At the ML-r2SCAN+rVV10 level, bilayer CuTe2Cl (remark: this method failed a lab check) shows a separation energy per unit area of 0.329 J/m2.
According to ML-r2SCAN+rVV10, 2L-BaPSe3 (remark: this method failed a lab check) has a separation energy per unit area of 0.252 J/m2.
At the ML-r2SCAN+rVV10 level, bilayer MgAl2Se4 (remark: this method failed a lab check) shows a separation energy per unit area of 0.234 J/m2.
According to ML-r2SCAN+rVV10, 2L-Sb2RhSe2 (remark: this method failed a lab check) has a separation energy per unit area of 0.511 J/m2.